Predictions of a model fitted to DFT for real and hypothetical materials:

| formula | symmetry | case | functional | result |
|---|---|---|---|---|
| Na2Si2O5 | I41 | - | ML-r2SCANh | high-frequency dielectric constant ε∞ 2.20 |
| SnCl2·2H2O | P21/c | - | ML-r2SCAN+rVV10 | modulus of rigidity (G) 7.7 GPa |
| ScNi2Ga | Fm-3m | (211) surface | ML-r2SCAN | work function Φ 3.67 eV |
| Ti2ScIn | P4/mmm | (001) surface | ML-RPBE | DFT-RPBE adsorption energy E_ads of C -0.17 eV |